At the ML-r2SCAN level, a pair of Si_Mo and Mo_Si antisite defects in MoSi₂ in No. 194 (charge: 0) shows an antisite pair formation energy (nearby sites) of 4.70 eV.

According to ML-r2SCAN, a pair of Ti_Sn and Sn_Ti antisite defects in SnTi₃As₄ in No. 221 (charge: 0) has an antisite pair formation energy (nearby sites) of 0.23 eV.

According to ML-r2SCAN+rVV10, a pair of Ga_Al and Al_Ga antisite defects in GaAlSb₂ in No. 46 (charge: 0) has an antisite pair formation energy (nearby sites) of 0.00 eV.

At the ML-r2SCAN+U level, a pair of P_W and W_P antisite defects in WSb₃(PO₄)₆ in No. 146 (charge: 0) shows an antisite pair formation energy (nearby sites) of 1.68 eV.

According to ML-r2SCAN+U, Mn and Al on each other's sites in Mn2Al2O7 in Fd-3m (charge: 0) has an antisite pair formation energy (nearby sites) of 1.71 eV.

At the ML-r2SCAN level, a pair of Pt_Zn and Zn_Pt antisite defects in Ba₂Zn₆Pt₃ in No. 189 (charge: 0) shows an antisite pair formation energy (nearby sites) of 0.65 eV.

At the ML-r2SCAN level, a pair of Pt_Na and Na_Pt antisite defects in NaNi₇SnPt₃ in No. 119 (charge: 0) shows an antisite pair formation energy (nearby sites) of 1.30 eV.

According to ML-r2SCAN, a pair of C_Ba and Ba_C antisite defects in BaC₆ in No. 194 (charge: 0) has an antisite pair formation energy (nearby sites) of 9.56 eV.